{"formula": "TaPt2XeF11", "sg": "P1", "xc": "ML-r2SCAN+rVV10", "Young's modulus E [GPa]": 31}
{"formula": "IBrCl", "sg": "P1", "xc": "ML-r2SCAN+rVV10 shifted to the HSE06 gap", "photon energy hν at the 1 per micron onset of direct absorption [eV]": 2.5}
{"formula": "orthorhombic TiNd2O5", "xc": "ML-r2SCAN meta-GGA", "elastic stiffness C44 [GPa]": 70}
{"formula": "Mg2Li2Si4O11", "sg": "P-1", "case": "T/K = 300", "xc": "ML-r2SCAN meta-GGA", "κ_lat (c axis) [W/m-K]": 2.4}
{"formula": "YSi (010)/GaAs (100), lattice match 2", "xc": "ML-r2SCAN+rVV10", "shortest interatomic distance across the interface [Å]": 2.5}
{"formula": "barium nitride", "sg": "R-3c", "xc": "ML-r2SCAN meta-GGA", "minimum lattice thermal conductivity [W/m-K]": 0.41}
{"formula": "TaC (100) on AlGa3N4 (010) [wurtzite (11-20)]", "xc": "ML-r2SCAN+rVV10 with HSE06 band edges", "remark": "this method failed a lab check", "hole Schottky barrier [eV]": 2.4}
{"formula": "Cu2Ca(VO4)2", "sg": "P1", "xc": "ML-r2SCAN meta-GGA", "vibrational free energy at 600 K [meV atom⁻¹]": -46}